Surrogate-model predictions

Task: estimate the ML-DFT-HSE06 result for Cr at an interstitial site adjacent to B at the Zr position in ordered Hf0.5Zr0.5O2 (space group Pc) (alloy in an ordered configuration) (remark: shallow levels aren't counted).
Answer: (0/+1) level relative to the valence band maximum 3.29 eV

Q: What does estimated DFT-HSE06 give for C on Cu's site next to a vacancy of Cu in Cu2O (space group Pn-3m) (remark: shallow levels aren't counted)?
A: The acceptor ionization energy (-1/0) is 1.77 eV.

Task: estimate the ML-predicted DFT-HSE06 result for Te at the O position adjacent to In at the Zr position in monoclinic ZrO2 (remark: shallow levels aren't counted).
Answer: (+1/+3) level relative to the valence band maximum 1.42 eV

Task: estimate the surrogate DFT-HSE06 result for Re at the Ga position adjacent to Mg at the Ga position in monoclinic Ga2O3 (remark: shallow levels aren't counted).
Answer: (+2/+3) level relative to the valence band maximum 1.2 eV

Q: What does surrogate DFT-HSE06 give for Ge at the Mg position adjacent to C at the Mg position in rock-salt MgO (remark: shallow levels aren't counted)?
A: The (0/+1) level relative to the valence band maximum is 4.15 eV.

Q: What does ML-DFT-HSE06 give for C at an interstitial site adjacent to F at the O position in baddeleyite-type HfO2 (remark: shallow levels aren't counted)?
A: The (-3/-2) level relative to the valence band maximum is 5.32 eV.

Q: What does ML-predicted DFT-HSE06 give for a native Te interstitial adjacent to Ag at the Cd position in zinc-blende CdTe (space group F-43m) (remark: shallow levels aren't counted)?
A: The acceptor ionization energy (-1/0) is 0.6 eV.

Q: What does surrogate DFT-HSE06 give for As on C's site next to S on Si's site in 4H-SiC (space group P63mc) (remark: shallow levels aren't counted)?
A: The (+2/+3) level relative to the valence band maximum is 0.98 eV.

Q: What does ML-estimated DFT-HSE06 give for Mn at an interstitial site adjacent to a missing O atom in InGaZnO4 (space group P2/m) (alloy in an ordered configuration) (remark: shallow levels aren't counted)?
A: The (+4/+5) level relative to the valence band maximum is 0.68 eV.

Task: estimate the surrogate DFT-HSE06 result for Zn at the B position adjacent to Ga at the B position in cubic BN (remark: shallow levels aren't counted).
Answer: acceptor ionization energy (-1/0) 1.2 eV

Q: What does ML-DFT-HSE06 give for a P substitutional adjacent to a C substitutional in c-Si (remark: shallow levels aren't counted)?
A: The (0/+1) level relative to the valence band maximum is 0.66 eV.

Task: estimate the estimated DFT-HSE06 result for Li on Ti's site next to interstitial N in anatase TiO2 (space group I41/amd) (remark: shallow levels aren't counted).
Answer: (-4/-3) level relative to the valence band maximum 3.01 eV

Task: estimate the estimated DFT-HSE06 result for Sb at the Al position adjacent to Cl at the O position in α-Al2O3 (remark: shallow levels aren't counted).
Answer: (+1/+3) level relative to the valence band maximum 4 eV

Q: What does estimated DFT-HSE06 give for Mn at an interstitial site adjacent to Hf at the In position in bixbyite In2O3 (remark: shallow levels aren't counted)?
A: The (+1/+2) level relative to the valence band maximum is 2.16 eV.

Task: estimate the estimated DFT-HSE06 result for Cu at an interstitial site adjacent to Mg at the Si position in alpha-quartz SiO2 (space group P3221) (remark: shallow levels aren't counted).
Answer: (+1/+2) level relative to the valence band maximum 0.37 eV

Task: estimate the estimated DFT-HSE06 result for vanadium at an interstitial site adjacent to Zn at the Al position in wurtzite AlN (remark: shallow levels aren't counted).
Answer: acceptor ionization energy (-1/0) 4.81 eV

Task: estimate the ML-estimated DFT-HSE06 result for C on O's site next to Hf on La's site in hexagonal La2O3 (space group P-3m1) (remark: shallow levels aren't counted).
Answer: (0/+1) level relative to the valence band maximum 3.19 eV

Task: estimate the ML-predicted DFT-HSE06 result for Li on Ga's site next to Y on Ga's site in wurtzite GaN (space group P63mc) (remark: shallow levels aren't counted).
Answer: acceptor ionization energy (-1/0) 0.7 eV

Task: estimate the ML-estimated DFT-HSE06 result for a missing Ti atom adjacent to C at the Sr position in tetragonal SrTiO3 (remark: shallow levels aren't counted).
Answer: (-2/+2) level relative to the valence band maximum 1.09 eV

Task: estimate the estimated DFT-HSE06 result for Ta at the Mo position adjacent to Ba at the Mo position in 2H-MoS2 (space group P63/mmc) (remark: shallow levels aren't counted).
Answer: acceptor ionization energy (-1/0) 0.3 eV

Q: What does ML-predicted DFT-HSE06 give for W at the La position adjacent to As at the La position in rhombohedral LaAlO3 (remark: shallow levels aren't counted)?
A: The (-3/-2) level relative to the valence band maximum is 4.7 eV.

Q: What does ML-DFT-HSE06 give for N at the As position adjacent to Hf at the Ga position in CuAu-type In0.5Ga0.5As (alloy in an ordered configuration) (remark: shallow levels aren't counted)?
A: The (0/+1) level relative to the valence band maximum is 0.6 eV.

Task: estimate the ML-estimated DFT-HSE06 result for a Te substitutional adjacent to an As substitutional in Ge-I (remark: shallow levels aren't counted).
Answer: (+2/+3) level relative to the valence band maximum 0.14 eV